# Properties predicted by machine learning for real and hypothetical materials (not calculations)

crystal	symmetry	system	theory	remark	result
Nb3ScC4	Cmmm	-	ML-r2SCAN	-	αs (opaque sample) 49 %
amorphous Co94Ca6	-	-	ML-r2SCAN	a learned potential made the glass	average bond length 2.57 Å
HfSbP3O12	R3c	-	ML-r2SCAN	-	ΔEf with SOC -2.5 eV per atom
Pt8Sn2Se	C2/m	-	ML-r2SCAN	-	−ε′/ε″ (633 nm) 0.2
Zn16PdTh2	R3m	-	ML-r2SCAN	-	light transmittance τv of a 10 nm layer 16 %
Mo2U4Na3FrO20	P-1	-	ML-r2SCAN	-	11 component of the elastic stiffness tensor in Voigt notation 76 GPa
ZrNb7	I4/mmm	-	ML-r2SCAN	-	13 component of the elastic stiffness tensor in Voigt notation 131 GPa
Bi2PaLiRbS6	P2_12_12_1	-	ML-r²SCAN+rVV10 shifted to the HSE06 gap	-	direct optical absorption onset E_onset at 1 μm⁻¹ 2.0 eV
Fe3Ti5Ta2Ge5	Ima2	-	ML-r2SCAN	-	reflectivity at the dip 47 %
InAuMg2	P4/mmm	-	ML-r2SCAN	-	longitudinal sound velocity vL 3.4 km s⁻¹
CdGa4P4Se	R3m	C on P's site	ML-HSE06	further charges may be stable	(0/1-) defect level below the bottom of the conduction band 2.0 eV
InN (10-10) covered by CaPdF6 (01-12)	-	-	ML-r²SCAN+rVV10 with HSE06 band edges	-	conduction band step from InN to CaPdF6 0.8 eV
Pt7IrSi4	P-43m	-	ML-r2SCAN	-	vibrational free energy at 50 K 35 meV per atom
Sc2GeP	P6_3/mmc	-	ML-r2SCAN	-	imaginary part of the interband dielectric function at 0.75 eV 19
KV2O13I3	Ima2	-	ML-r2SCAN	-	electron effective mass mn* (density of states) 6 m₀
Mg9Ru2Ba	P6/mmm	-	ML-r2SCAN	-	ε2 at 633 nm 15